ML-r²SCAN predicts that La3Si on amorphous ZrO2 with 4.5 O/nm² between them (remark: a learned potential made the glass) has a unrelaxed work of separation of 4.1 J/m².

ML-r2SCAN, from the Fermi surface gives orthorhombic Sc8B4PdN4 (space group Imm2) a mean plasma frequency of 2.7 eV.

ML-HSE06 + spin-orbit coupling gives the In0.125Ga0.875N–AlN heterointerface on a (0001) In0.1875Al0.8125N substrate (remark: this method failed a lab check) a hole barrier from the first layer into the second of 0.7 eV.

ML-r²SCAN gives a single barium impurity atom in body-centered cubic vanadium a heat of solution from its element of 5.4 eV.

ML-r2SCAN with HSE06's shift gives amorphous Fe74Al14Ta12 oxide (remark: a learned potential made the glass; this method failed a lab check) a predicted Tauc gap of 4.0 eV.

ML-r2SCAN+rVV10 gives rhombohedral BiFeO3(11-20)/rhombohedral MgPdF6(21-3-2) (remark: this method failed a lab check) a work of separation of 1.4 J/m².

ML-r²SCAN gives rhombohedral BaSr3Li6Nb2N8 (space group R-3m) a static dielectric constant of 18.

ML-r2SCAN+rVV10 predicts that trigonal ordered Hf0.2Ti0.8Te2 (space group P-3m1) has a shear modulus of 21 GPa.

ML-r²SCAN gives rhombohedral Sr2Ca2Be10Pt3O20 (space group R3m) a mean lattice thermal conductivity with one isotope of each element at 300 K by the Boltzmann equation in r2SCAN of 4 W/(m K).

ML-r²SCAN predicts that a single tin impurity atom in gold has a heat of solution from its element of 0.1 eV.

ML-r2SCAN with HSE06 band edges gives O_i in monoclinic titanium vanadium oxide (TiV2O6) (space group C2/m) (in the growth that favours it most) (remark: further charges may be stable) a formation energy with Fermi level in mid gap of 1.8 eV.

ML-r2SCAN+rVV10 gives P-3m1 SnSe2(0001) on P-3m1 Ge2Sb2Te5(0001) (remark: this method failed a lab check) a work of separation of 0.3 J/m².

ML-r²SCAN gives AlTa in contact with a-HfO2 (remark: a learned potential made the glass) a unrelaxed work of separation of 2.2 J/m².

ML-r²SCAN gives rhombohedral thallium bismuth oxide (Tl3BiO3) (space group R3m) a formation energy of -0.9 eV per atom.

ML-r2SCAN+rVV10 predicts that a (101)-oriented triclinic C24H30N4NiO2 surface (space group P-1) has an ionization potential of 4.4 eV.

ML-r²SCAN predicts that amorphous Ta61Si23Al12Sr4 oxide (remark: a learned potential made the glass) has a formation energy of -3.0 eV/atom.

ML-r2SCAN+rVV10 predicts that amorphous Si0.48Te0.39Se0.13 (remark: a learned potential made the glass) has a density of 3.9 g/cm³.

ML-r²SCAN gives cubic intermetallic NbMoGa8 (space group Pm-3m) a bulk modulus of 107 GPa.

ML-r²SCAN predicts that tetragonal intermetallic YAgPd (space group P4/nmm) has a formation energy of -0.6 eV per atom.

ML-r²SCAN gives a NbCr2 contact on BP(110) an interface energy of 1.2 J/m².

ML-r2SCAN+rVV10 with HSE06 band edges predicts that hexagonal Ti2AlC(0001) on top of orthorhombic Sn2S3(001) (remark: this method failed a lab check) has an electron barrier of 0.6 eV.

ML-r2SCAN with HSE06 band edges predicts that P_i in monoclinic cadmium aluminum phosphide (Cd3Al2P4) (space group C2/c) (remark: further charges may be stable) has a transition level above valence band (0/-1) of 1.0 eV.

ML-r²SCAN gives monoclinic Ca6Cd2Ge2Bi6O21 (space group P21/c) an electronic permittivity of 4.4.

ML-r²SCAN gives a (110)-oriented orthorhombic intermetallic Nb4Cu7Pt21 surface (space group Iba2) a surface energy of 1.9 J/m².